Estimates, from a fitted model

For each compound: ML-estimated room-temperature thermal conductivity [W/m·K]; ML-estimated heat of formation [eV/atom]
Sr$_{0.16}$Ca$_{1.84}$B$_2$O$_5$ (P2$_1$2$_1$2$_1$): 3.2 -3.14
Cd0.9894Bi0.0215Nd0.0007Se0.9884: 4.5 -0.71
MgIn2SiSe6: 0.9 -0.81
H2Ni(TiO3)2: 2.4 -2.29
MnLaS$_3$: 1.2 -1.74
KSb2HgB: 1.4 -0.09
Mg$_2$SrC$_2$SO$_{10}$: 1.8 -2.34
GaCO3 (R-3c): 5.6 -1.79
Sr$_{0.18}$Cd$_{0.82}$F$_2$: 1.5 -2.75
Zn$_5$Na$_2$Si$_3$P$_8$: 2.9 -0.41
TiSe$_2$S (P2$_1$/m): 2.6 -1.08
Sb$_{0.25}$Ta$_{0.75}$O$_2$: 2.2 -2.75
Tm$_{0.99}$Sc$_{0.01}$PO$_4$: 8.0 -3.41
Ba$_{0.02}$Cu$_{0.98}$O (P4$_2$/mmc): 6.2 -0.83
GaNaSe$_2$: 1.6 -1.02
chromium diarsenide: 6.4 -0.22